ML estimates (not calculations):

* H6Sr3Ta2O11 (space group Pmma): ML-r²SCAN compression modulus 64 GPa